Values estimated by a neural network for materials that may not exist.

Zr3Cu4Si2 on cadmium selenide (0001) by ML-DFT (r2SCAN) → interface energy -0.3 J/m²
niobium monosulfide on cadmium telluride (001) by ML-DFT (r2SCAN) → interface energy 0.1 J/m²
B-terminated titanium diboride (0001)/magnesium(0001) interface by ML-r²SCAN+rVV10 (remark: this method failed a lab check) → work of separation 3.7 J/m²
amorphous titanium silicon lanthanum oxide (Si/(Ti+Si+La) = 0.21, La/(Ti+Si+La) = 0.18) by ML-r²SCAN+rVV10 (remark: a learned potential made the glass) → density 4.1 g/cm³
zirconium carbide (Zr11C8) [P2/m], (0 0 1) face by ML-DFT (r2SCAN) → surface energy 2.0 J/m²
a-TiO2/indium arsenide interface by ML-r²SCAN with hybrid band edges (remark: a learned potential made the glass; this method failed a lab check) → electron barrier 1.9 eV
cubic potassium selenide (110) with a monoclinic lead sesquioxide (100) overlayer, lattice match 2 by ML-r²SCAN+rVV10 with HSE06 band edges → valence offset (film less substrate) -0.7 eV
B2 GdAu, (1 0 0) face by ML-DFT (r2SCAN) → surface energy 1.2 J/m²